Estimates, from a fitted model

# ML-estimated band gap E_g [electron-volts]; ML-estimated formation enthalpy per atom [eV/atom]; ML-estimated Debye temperature θ_D [K]; ML-estimated thermal conductivity [W/(m K)]
K₀.₇Rb₀.₃Ge₂BiO₆ = 3.5 -1.79 316 1.3
Ga₀.₉₅Al₀.₀₅As = 1.5 -0.42 343 16
Li₂CdTe₄Sn = 1.1 -0.61 169 1.9
MnC2(ON)2 = 4.6 -0.76 344 3.7
Ni₀.₁₆Ca₀.₈₄O = 3.9 -2.92 598 5.8
AlAsSO₃ = 4.2 -1.89 335 3.4
Zn₀.₉₄Cd₀.₀₆SiAs₂ = 1.8 -0.24 340 9
KSc(MoO₃)₂ = 1.1 -2.51 530 5.5
Tb2V9S0.11Se10.89 = 0.34 -1.12 302 2.5
Nd₂InMo₂HO₁₁ = 3.4 -2.51 348 1.5
Cu2Mo0.05Ti1.95O5 = 2.0 -2.33 431 2.3
NaAgHgSe₂ = 1.1 -0.51 158 0.45
PrSb₂ClO₄ = 2.3 -2.22 315 2.0
BaTl₂SnS₄ = 2.2 -0.96 165 0.62
Cs2Sn0.99Ga0.01I5.97 = 1.3 -1.06 98.1 0.44
KBaCS₃F = 4.0 -1.67 212 1.0
cubic Si₀.₀₆B₀.₉₄ (Fd-3m) = 2.1 -0.06 1218 36
K₂Ge₉In₅Se₂₈Ag₃ = 1.9 -0.51 179 0.59
Ba₃Sc₂TeO₉ = 4.1 -3.11 507 4.1
Dy₃AgGeS₇ = 2.5 -1.61 278 0.9
Cs2H16C4Pb3N4F8 = 3.9 -0.95 195 0.79
Tl₂Si(AsSe₃)₂ = 1.5 -0.32 145 0.46
Al₀.₅Si₀.₅ = 0.79 0.00 504 23
KSrGeSe4 = 2.5 -1.22 182 0.9
Zn₂N₀.₉₂C₀.₀₈Br = 3.2 -0.62 281 3.2
Zn2NH0.36Br0.64 = 2.9 -0.44 288 2.6
NdFeCuS₃ = 1.0 -1.28 282 1.3
CuSbSeO = 1.0 -0.71 267 1.2
Mn1.5Fe0.5SiO4 = 3.9 -2.47 512 2.5
Nb1.94P0.06Tl4S11 = 1.8 -0.55 161 0.8
GaAs₀.₉₉Bi₀.₀₁ = 1.3 -0.40 338 24
Cu0.42P1.4Bi0.6Se3 = 1.3 -0.19 159 1.5